Values estimated by a neural network (not simulated directly).

amorphous Mg58Se27Al15 oxide by ML-HSE06 (remark: a learned potential made the glass) => estimated band gap including tail states 4.63 eV